Surrogate-model predictions

| Compound | Symmetry | System | Functional | Migration barrier [eV] |
|---|---|---|---|---|
| BeO | P6_3mc, no. 186 | diffusion of interstitial Nb, wurtzite, charge state +1 | ML-predicted hybrid DFT (HSE06) | 1.74 |
| Si | - | diffusion of interstitial Cl, charge state -1 | estimated DFT (r2SCAN) | 1.17 |